Learned estimates of DFT results for materials that may not exist (not simulated directly):

Within ML-r²SCAN shifted to the HSE06 gap with spin–orbit coupling, monoclinic strontium silver bismuth sulfide SrAgBiS3 in P21/m is found to have an onset of direct absorption at 1 per μm of 1.7 eV.
Within ML-r²SCAN+U shifted to the HSE06 gap, trigonal CsCr(SO4)2 in P-3 is found to have an onset of direct absorption at 1 per μm of 5.1 eV.
trigonal RaRhSO6 in P312 was studied in ML-r²SCAN shifted to the HSE06 gap, where its onset of direct absorption at 1 per μm equals 1.7 eV.
Within ML-r²SCAN shifted to the HSE06 gap, Cs2NaGaF6 in Fm-3m is found to have an onset of direct absorption at 1 per μm of 8.8 eV.
Within ML-r²SCAN shifted to the HSE06 gap, Al2TlGa4AuS12 in Cc is found to have an onset of direct absorption at 1 per μm of 1.7 eV.
monoclinic Na4Sr2Ca2Al8In2Te19 in C2/m was studied in ML-r²SCAN+rVV10 shifted to the HSE06 gap, where its onset of direct absorption at 1 per μm equals 2.3 eV.
Within ML-r²SCAN+rVV10 shifted to the HSE06 gap, monoclinic rubidium aluminum telluride RbAlTe2 in C2/c is found to have an onset of direct absorption at 1 per μm of 3.2 eV.
Within ML-r²SCAN shifted to the HSE06 gap with spin–orbit coupling, hexagonal cesium cerium fluoride Cs2CeF6 in P-62m is found to have an onset of direct absorption at 1 per μm of 4.6 eV.
Within ML-r²SCAN shifted to the HSE06 gap, rhombohedral potassium zinc chloride K4ZnCl6 in R-3c is found to have an onset of direct absorption at 1 per μm of 6.1 eV.
SrAl2Ga2O7 in Cmcm was studied in ML-r²SCAN shifted to the HSE06 gap, where its onset of direct absorption at 1 per μm equals 5.5 eV.
Ce3Ga7Hg2S17 in P1 was studied in ML-r²SCAN+rVV10 shifted to the HSE06 gap, where its onset of direct absorption at 1 per μm equals 3.2 eV.
Within ML-r²SCAN+U shifted to the HSE06 gap, monoclinic titanium manganese iron oxide Ti3Mn5Fe7O21 in C2/c is found to have an onset of direct absorption at 1 per μm of 2.2 eV.